| formula | space group | system | theory | result |
|---|---|---|---|---|
| (0001) Ti$_4$MgC$_3$ surface | #194 | - | ML-RPBE | adsorption energy of NH by RPBE -2.0 eV |
| Ag2CdGeTe3S | Cm | (010) surface | an ML model of the study of adsorption in HSE06+D4 (starting from r2SCAN's structures) | adsorption energy of H by HSE06+D4 0.7 eV |
| (114) La$_5$Mg surface | #123 | - | ML-r²SCAN | adsorption energy of O by r2SCAN -3.4 eV |
| Mg3Ni20Si6 | Fm-3m | (111) surface | ML-r²SCAN | adsorption energy of H by r2SCAN -0.8 eV |
| (130) AlV$_6$Sb$_5$ surface | #83 | - | ML-RPBE | adsorption energy of H by RPBE -0.3 eV |
| (11-23) 12H-Na$_2$Ba$_6$Ru$_2$V$_2$O$_{17}$ surface | - | - | an ML model of the study of adsorption in HSE06+D4 (starting from r2SCAN's structures) | adsorption energy of F by HSE06+D4 -0.3 eV |
| (001) MgW$_2$O$_7$ surface | #11 | - | an ML model of the study of adsorption in HSE06+D4 (starting from r2SCAN's structures) | adsorption energy of OH by HSE06+D4 2.5 eV |
| (001) PtCo$_2$Ge$_2$ surface | #139 | - | an ML model of the study of adsorption in HSE06+D4 (starting from r2SCAN's structures) | adsorption energy of O by HSE06+D4 1.3 eV |